Surrogate-model predictions

| Crystal | Case | Functional | Result |
|---|---|---|---|
| SiC | +2 state of Hf in interstitial configuration, 4H | ML-r2SCAN | kinetic barrier to long-range diffusion 2.28 eV |
| silicon | Pd_Si-O_i pair | ML-predicted HSE06 | fixed-charge binding energy for Pd_Si(0) + O_i(0) → Pd_Si–O_i(0) 0.57 eV |